ML-r2SCAN predicts that the (210) facet of intermetallic V₃Sr (space group Pm3̄n) has an E_vac − E_F of 2.91 eV.